Crystal  Symmetry  Case  Method  Remark  Result
Na2PdS2  Cmc21  neutral S vacancy, S-rich  ML-r2SCAN  -  defect formation enthalpy ΔHf 2.48 eV
orthorhombic InRb₃I₄  No. 25  -  ML-HSE06  -  estimated energy gap 2.90 eV
orthorhombic Tm₂RaSe₄  No. 62  Se vacancy migration, ion charge: 2, path: the easiest  ML-r2SCAN on a learned potential's paths  -  migration barrier 1.21 eV
Zn9Ni7Pt6  P-1  (001) surface  ML-RPBE  -  energy of hydrogen adsorption with the revised Perdew–Burke–Ernzerhof (RPBE) functional -0.27 eV
cubic tantalum carbide (100) on a cubic zinc oxide (100) substrate, lattice match 2  -  -  ML-r2SCAN+rVV10  this method failed a lab check  ideal work of separation (W_sep) 1.50 J/m²
Cu₂As/germanium(001) contact  -  -  ML-r2SCAN with HSE06 band edges  this method failed a lab check  ΦBn 0.52 eV
triclinic MgEuP₇Br  No. 1  (100) slab, from the bulk band edges  ML-r2SCAN+rVV10  -  ionization potential 4.38 eV
Ta on ZnO(0001)  -  -  ML-r2SCAN with HSE06 band edges  this method failed a lab check  ΦBn -0.52 eV
KRhO2  R-3m  Rh on K's site  ML-HSE06  further charges may be stable  (0/+) defect level above the top of the valence band 0.73 eV
cubic Zn  No. 225  Ag at infinite dilution  ML-r2SCAN  -  impurity solution energy relative to its pure element 0.24 eV
monoclinic Bi₈Co₄Ga₄Al₁₃Mg  No. 12  -  ML-r2SCAN  -  formation energy -0.08 eV per atom
cubic Co₇Mo₉  No. 221  (110) slab  ML-RPBE  -  energy of hydrogen adsorption with the revised Perdew–Burke–Ernzerhof (RPBE) functional -0.66 eV
trigonal WV₂O₈  No. 164  Vac_{W}×, W-rich  ML-r2SCAN  -  defect formation enthalpy ΔHf 13.64 eV
InₓGa₁₋ₓSb (x = 0.25)–gallium antimonide heterointerface, pseudomorphic on InP(001)  -  -  ML-HSE06 + spin-orbit coupling  this method failed a lab check  valence band offset of In₀.₂₅Ga₀.₇₅Sb with respect to GaSb 0.10 eV
glassy In₀.₅₆Si₀.₃₃Ge₀.₁₁O₁.₇₂  -  -  ML-r2SCAN  a learned potential made the glass  zero-frequency dielectric constant 10.6
Mn3V16Mo14W  Pnnm  -  ML-r2SCAN  -  estimated energy gap 0.00 eV
triclinic In₁₂Cd₆CrTlSe₃S₁₇  No. 2  -  ML-r2SCAN+rVV10  -  estimated energy gap 0.56 eV
hexagonal AlTa₃Ge₂  No. 194  V_{Al}×, Al-rich  ML-r2SCAN  -  defect formation enthalpy ΔHf 1.98 eV
monoclinic CPN₃  No. 4  at 300 K  ML-r2SCAN  -  lattice contribution to thermal conductivity in the isotopically pure limit 27.6 W m-1 K-1
tetragonal Ir₂Y₂Dy  No. 139  (103) slab  ML-RPBE  -  energy of hydrogen adsorption with the revised Perdew–Burke–Ernzerhof (RPBE) functional -0.64 eV
monoclinic NbGaCa₂O₆  No. 7  Ca_{Ga}, in the growth that favours it most  ML-r2SCAN with HSE06 band edges  further charges may be stable  energy of defect formation with the Fermi level at the gap centre 1.11 eV
silicon/a-N₀.₇La₀.₃O₂.₂ interface  -  -  ML-r2SCAN with hybrid band edges  a learned potential made the glass; this method failed a lab check  electron injection barrier 1.67 eV
rhombohedral Cd₄Te₃Se  No. 160  (11-20) slab  ML-r2SCAN+rVV10  -  ionization potential 5.64 eV
ScSe on 4H-SiC(000-1)  -  -  ML-r2SCAN  -  γ_int 1.29 J/m²
cubic Ru₅MnS₈  No. 216  -  ML-r2SCAN  -  modulus of rigidity 47.5 GPa
aluminum(110) contact to 1L WSSe (Se side down)  -  -  ML-r2SCAN+rVV10  -  unrelaxed W_sep 0.48 J/m²
monoclinic Pb₂LiIO₆  No. 12  -  ML-r2SCAN  -  hole effective mass 1.85 mₑ
cubic Sr₃SnO(100) on a monoclinic bismuth dioxide (111) substrate, lattice match 2  -  -  ML-r2SCAN+rVV10 with HSE06 band edges  this method failed a lab check  ΦBn 0.13 eV
glassy Si₀.₇₇Ta₀.₁₃Al₀.₁O₂.₀₁₅  -  -  ML-r2SCAN  a learned potential made the glass  energy of formation (E_form) -2.93 eV per atom
PbZr0.25Ti0.75O3/SrSn0.5Ti0.5O3 on KNbO3(001)  -  -  an ML model of a dielectric-dependent hybrid + spin-orbit coupling  this method failed a lab check  conduction band offset of SrSn₀.₅Ti₀.₅O₃ with respect to PbZr₀.₂₅Ti₀.₇₅O₃ 1.43 eV
MoMnPdNi5  Amm2  -  ML-r2SCAN  -  modulus of rigidity 86 GPa
KTaₓSb₁₋ₓO₃ (x = 0.25)–BaₓPb₁₋ₓSnO₃ (x = 0.5) heterointerface, pseudomorphic on K₀.₅Ag₀.₅NbO₃(001)  -  -  an ML model of a dielectric-dependent hybrid + spin-orbit coupling  this method failed a lab check  valence band offset of KTa₀.₂₅Sb₀.₇₅O₃ with respect to Ba₀.₅Pb₀.₅SnO₃ -0.73 eV